ML estimates for possibly hypothetical materials (not calculations).

When La2SmV4Ag2Pd7 (space group Cmcm) is calculated with ML-DFT-r2SCAN, the ε_2 at 0.5 eV excluding the intraband (Drude) term is 76. We ran ML-DFT-r2SCAN on rhombohedral Al₂Mg₃Ni₁₂Ti₉W₄ (space group R-3m) and found that its N(E_F) including spin-orbit coupling is 0.59 per eV per atom. We ran ML-DFT-r2SCAN on orthorhombic K₅MnS₄ (space group Immm) and found that its ε_2 at 0.5 eV excluding the intraband (Drude) term is 1.9. We ran ML-r2SCAN shifted to the HSE06 gap on rhombohedral AgNbO₃ (silver niobate) (space group R3c) and found that its direct absorption onset at α = 10 μm⁻¹ is 3.9 eV. When Sr5Sc4Zn2Cu2 (space group P1) is calculated with ML-DFT-r2SCAN, the elastic tensor component C12 is 20 GPa. When monoclinic Na₂O₆PuSr₃ (space group C2/m) is calculated with ML-DFT-r2SCAN, the density-of-states mass m_d* for holes is 12 m_e. We ran ML-DFT-r2SCAN on tetragonal Au₄B₂₁Ca₁₄In₂₉Sn₁₂ (space group P-4m2) (remark: probably metallic, and in good metals electrons carry most of the heat) and found that its glass limit of κ_lat is 0.68 W/mK. We ran ML-DFT-r2SCAN on Hf3Cs2Si3 (space group P63/mcm) and found that its ε_2 at 1.25 eV excluding the intraband (Drude) term is 11. When La5Pd2Pt5 (space group C2/m) is calculated with ML-DFT-r2SCAN, the solar-weighted absorptance of an optically thick sample is 48 %. When triclinic Mo₃O₁₂S (space group P-1) is calculated with ML-DFT-r2SCAN, the predicted minimum direct band gap is 2.1 eV. When rhombohedral Mg₃MoO₆ (space group R-3) is calculated with ML-DFT-r2SCAN, the optical refractive index is 2.0. We ran ML-r2SCAN+rVV10 on a SrO (100) (Fm-3m)/LaAsTe (001) (Pnma) junction and found that its interface dipole is -2.2 eV. We ran ML-DFT-r2SCAN on InCrF6 (space group R-3) and found that its electron polaron coupling constant α is 4. We ran ML-DFT-r2SCAN on monoclinic F₇SrY (space group P2₁/c) and found that its density-of-states mass m_d* for holes is 16 m_e. When tetragonal CsK₂O₄Re (space group I-4) is calculated with ML-DFT-r2SCAN, the Θ_D from the first moment of the phonon DOS is 483 K. We ran ML-DFT-r2SCAN on cubic AsNa₃Te₃ (space group P2₁3) (at 300 K) and found that its lattice contribution to the thermal diffusivity is 0.30 mm²/s. We ran ML-DFT-r2SCAN on orthorhombic CuGe₂Pt₂ (space group Ibam) and found that its DOS at E_F is 0.31 per eV per atom. When Y2Te2S (space group Ibam) is calculated with ML-r2SCAN+rVV10 shifted to the HSE06 gap, the optical anisotropy Δn (589 nm) is 0.3. When rhombohedral Nb₂Ni₆Ta₅ (space group R-3m) is calculated with ML-DFT-r2SCAN, the absorption cross section per unit volume of a small sphere in water from 400 to 700 nm is 12 μm²/μm³. We ran ML-DFT-r2SCAN on triclinic Al₁₂Ca₃Cu₆Fe₅ (space group P-1) and found that its unscreened intraband plasma energy is 2.3 eV. We ran ML-r2SCAN+rVV10 on a MnAs (10-10) (P6₃/mmc)/Fe (110) (Im-3m) junction and found that its work function difference (MnAs minus Fe) is -0.1 eV. We ran ML-DFT-r2SCAN on tetragonal Ge₄MnRh (space group I4/mcm) and found that its ε_2 at 5 eV excluding the intraband (Drude) term is 12. When a Zr₃Te (110) (I-4)/Si (100) (Fd-3m) junction is calculated with ML-r2SCAN+rVV10, the interface dipole is -1.1 eV. We ran ML-DFT-r2SCAN on hexagonal Mg₂NiZn (space group P6₃/mmc) and found that its reflection dip wavelength λ_dip is 646 nm.